Crystal; Symmetry; Method; Spectral reflectance R(λ) at 633 nm [%]
NiMnZrB₂; I-4m2; ML-r2SCAN; 56.6
La6RhAu; C2/m; ML-r2SCAN+rVV10; 65.8
Mo₂Al₃Nb₃Mn₁₆; P-3m1; ML-r2SCAN; 58.2
La2Hf2Zn15; Fm-3m; ML-r2SCAN; 60.4
Ta4W3Pt; Pmmm; ML-r2SCAN; 63.3
AlPd₃Tm₄; Pmm2; ML-r2SCAN; 57.9
TlPt₈Ca₃; R3m; ML-r2SCAN; 58.0
Y8PN3S4; R-3m; ML-r2SCAN; 31.5
Pd₃CaGe; P4mm; ML-r2SCAN; 61.0
Al4Zn6Ag2Pd3RuPt6; P-4m2; ML-r2SCAN; 61.0
SrCa2MgSc4; Pc; ML-r2SCAN; 59.7
Pt₁₂Pd₅IrNiS; F-43m; ML-r2SCAN; 72.9
InMn; P6₃/mmc; ML-r2SCAN; 58.0
AuCa₄Sb₂; R-3m; ML-r2SCAN+rVV10; 31.2
Ga₅Au₃Rh₂; Ibam; ML-r2SCAN; 55.7
PtYGe; I4₁md; ML-r2SCAN; 52.7
Pd₂Rh₂Nb; Cmcm; ML-r2SCAN; 62.9
RuRe₆W; P-6m2; ML-r2SCAN; 56.4
Sc₁₀Si₃Ni₃C₄; Pm-3m; ML-r2SCAN; 49.2
Sr6Yb3ReTc2O18; Fm-3m; ML-r2SCAN; 13.0
Ga₃Zr₂C₄; P-6m2; ML-r2SCAN; 37.1
SnPd₂Sr₆; Fmmm; ML-r2SCAN+rVV10; 58.8
AuPd₃La₂Ge₄; P-4m2; ML-r2SCAN; 51.9
Sr2Pd; C2/m; ML-r2SCAN+rVV10; 56.2